formula; method; remark; E_form [eV atom⁻¹]
a-Si0.67Y0.33Ox; ML-r²SCAN; a learned potential made the glass; -3.20
a-Si-La-Ta-O-N (cation ratio Si:La:Ta = 35:34:31, N/(N+O) = 0.4); ML-r²SCAN; a learned potential made the glass; -2.43
a-Si–Sb–Te–S (8 at.% Si, 17 at.% Sb, 72 at.% Te and 3 at.% S); ML-r2SCAN+D3; a learned potential made the glass; 0.02
amorphous La47Si45Ti8 oxynitride with 21% N; ML-r²SCAN; a learned potential made the glass; -2.93
a-Ni–Ge–S (71 at.% Ni, 20 at.% Ge and 9 at.% S); ML-r2SCAN+D3; a learned potential made the glass; -1.61
a-Ta-Si-Al-Ti-O-N (cation ratio Ta:Si:Al:Ti = 36:32:25:7, N/(N+O) = 0.4); ML-r²SCAN; a learned potential made the glass; -2.16
a-Ti0.58Al0.32Si0.1Ox; ML-r²SCAN; a learned potential made the glass; -2.97
a-Y0.67Ge0.24Ti0.09Ox; ML-r²SCAN; a learned potential made the glass; -3.26
amorphous Sb57Al30Y13 oxynitride with 20% N; ML-r²SCAN; a learned potential made the glass; -2.00
amorphous As7Ga12Se69Te12; ML-r2SCAN+D3; a learned potential made the glass; -0.11
amorphous As35La31Ti19Ta15 oxide; ML-r²SCAN; a learned potential made the glass; -2.87
a-SiMgLaOx (Si:Mg:La = 85:8:7); ML-r²SCAN; a learned potential made the glass; -2.97